Values estimated by a neural network:

ML-r²SCAN run on Ti2Rh5Ga4 in Fmmm, no. 69 finished: plasma frequency = 3.03 eV
ML-r2SCAN, from the Fermi surface run on ZrNbNi7Pd7 in Fm-3m finished: mean free-carrier plasma frequency ωpl = 2.97 eV
ML-r²SCAN run on RhPt3Cu2 in P4/mmm, no. 123 finished: plasma frequency = 6.17 eV
ML-r²SCAN run on Sn3La5Se8 in R-3m, no. 166 finished: plasma frequency = 2.48 eV
ML-r²SCAN run on In3Co8B6 in Fmmm, no. 69 finished: plasma frequency = 2.61 eV
ML-r²SCAN run on ErNiTl in Fd-3m, no. 227 finished: plasma frequency = 3.64 eV
ML-r²SCAN run on Rb3Sr4Pa2Rh4O18 in P-1 finished: plasma frequency = 0.86 eV
ML-r²SCAN run on CrAgAu8 in C2/c, no. 15 finished: plasma frequency = 5.36 eV
ML-r2SCAN, from the Fermi surface run on Rh2SnSb in Pmc21 finished: mean free-carrier plasma frequency ωpl = 3.54 eV
ML-r²SCAN run on Mg12PtIn3 in P4/mmm finished: plasma frequency = 6.26 eV
ML-r²SCAN run on CaY2Ba in P4/mmm finished: plasma frequency = 1.94 eV
ML-r²SCAN run on Y2Mn4Al3C3 in C2/c, no. 15 finished: plasma frequency = 1.62 eV
ML-r²SCAN run on BaMg2Cu3 in P6_3/mmc, no. 194 finished: plasma frequency = 4.45 eV
ML-r²SCAN run on V6CoPd in P4/mmm, no. 123 finished: plasma frequency = 3.23 eV
ML-r2SCAN+rVV10 run on HfNbS4 in P2/m finished: plasma frequency = 3.23 eV
ML-r2SCAN+U+rVV10 run on K5V3Cl12 in P-62m, no. 189 finished: plasma frequency = 0.31 eV